In₂OCl₄ (space group P1̄) | ML-r2SCAN meta-GGA | elastic shear modulus 10 GPa
a-ZrCaSiON (24.6 at.% Zr, 8.7 at.% Ca, 4.5 at.% Si, 52.9 at.% O and 9.3 at.% N) | ML-r²SCAN+rVV10 (remark: a learned potential made the glass) | Young's modulus 116 GPa